ML-r2SCAN+rVV10 predicts that the Au(001)/MgTiO3(10−14) interface (remark: this method failed a lab check) has a work of interfacial separation per unit area of 0.72 J/m^2. ML-r2SCAN+rVV10 gives Cu3InTe4 (No. 115) a formation energy per atom of -0.17 eV/atom. ML-r²SCAN gives a La2Co2AsPH2(0 0 1) slab (No. 129) a surface formation energy of 0.99 J/m^2. ML-r²SCAN predicts that NiP3 on ZnS(110) has a specific interfacial energy of 1.14 J/m^2. ML-HSE predicts that CaLaMgTaO6 (No. 2) has an estimated bandgap of 5.96 eV. an ML model of a dielectric-dependent hybrid+SOC predicts that Ba0.5Sr0.5ZrO3/KNbO3 on NdGaO3(001) (remark: this method failed a lab check) has a CBM of the second layer relative to the first layer of -2.29 eV. ML-r2SCAN with hybrid band edges gives a Si channel with an a-Nb0.6Ti0.4O2.3 dielectric (remark: a learned potential made the glass; this method failed a lab check) a CBM of the insulator relative to the semiconductor of 0.17 eV. ML-r²SCAN gives the a-ZrO2–La3Mg interface, with 4.5 O/nm² at the interface (remark: a learned potential made the glass) an unrelaxed W_sep of 4.03 J/m^2. ML-r2SCAN+rVV10 with HSE06 band edges gives I4/mmm Sr2ZnN2(001) on R-3c AlF3(10-11) a VBM of the film relative to the substrate of 7.04 eV. ML-r²SCAN predicts that TaSiZn (No. 194) has a formation energy per atom of -0.15 eV/atom. ML-r2SCAN+rVV10 gives the Mg(0001)/ZnO(11−20) interface (remark: this method failed a lab check) a work of interfacial separation per unit area of 1.63 J/m^2. ML-r2SCAN+rVV10 gives the Ir2VS2 bilayer (remark: this method failed a lab check) a separation work of 0.466 J/m^2. ML-r2SCAN with HSE06 band edges gives PdZn on H-terminated diamond(001) (remark: this method failed a lab check) a ΦBn of 4.91 eV. ML-r²SCAN predicts that PdS2O7 (No. 14) has a valence-band hole effective mass of 7.1 m_0. ML-r2SCAN+rVV10 gives amorphous silver-germanium-antimony-tellurium (21 at.% Ag, 36 at.% Ge, 14 at.% Sb and 29 at.% Te) (remark: a learned potential made the glass) a ΔE_form of 0.10 eV/atom. ML-r2SCAN+rVV10 with HSE06 band edges gives the cubic KBr(100)/cubic Mg2Si(111) interface a VBM of the film relative to the substrate of -4.42 eV. ML-HSE predicts that the (1-10) surface of Li7SbPdS3 (P-1) (from the bulk band edges) has an ionisation energy of 3.86 eV. ML-r2SCAN+D3 gives amorphous silicon-arsenic-tellurium-sulfur (14 at.% Si, 15 at.% As, 32 at.% Te and 39 at.% S) (remark: a learned potential made the glass) an energy of formation per atom of -0.22 eV/atom. ML-rev-vdW-DF2 gives K2RaTiSe5 (P212121) an estimated bandgap of 0.89 eV. ML-r²SCAN gives a CuWO4(0 1 -1) slab (No. 2) (from the bulk band edges) an ionisation energy of 7.16 eV. ML-r²SCAN gives Cu2SnF8 (No. 12) a formation energy per atom of -2.15 eV/atom. ML-r2SCAN+rVV10 gives Al2SnSe5 (No. 1) a formation energy per atom of -0.75 eV/atom. ML-r2SCAN with HSE06 band edges gives the Va_{N} defect in SrMgP3O2N5 (No. 14) (remark: further charges may be stable) a donor level (0/1+) above Ev of 2.96 eV. ML-r2SCAN+rVV10 predicts that Cd3Co3Hg8Ge4Te15 (P-1) has a formation energy per atom of -0.13 eV/atom.